Approximate values from a learned model for possibly hypothetical materials.

a CoAl/Si(110) stack was studied in ML-r2SCAN with HSE06 band edges (remark: this method failed a lab check), where its Φ_Bn equals 0.49 eV.
Within ML-r2SCAN with HSE06 band edges, a Sc5Si3/Si(111) stack, with segregated Ag (remark: this method failed a lab check) is found to have a Φ_Bn of 0.23 eV.
Within ML-r2SCAN with HSE06 band edges, a Ni2Ge/SiGe(100) stack (remark: this method failed a lab check) is found to have a Φ_Bn of 0.70 eV.
Within ML-r2SCAN with HSE06 band edges, an YRh2/c-BN(110) stack (remark: this method failed a lab check) is found to have a Φ_Bn of 2.46 eV.